Task: estimate the ML-r2SCAN shifted to the HSE06 gap result for monoclinic Na2BeSi2S6 (space group Cc).
Answer: efficiency of an ideal solar cell 0.5 μm thick by direct absorption 0.0 %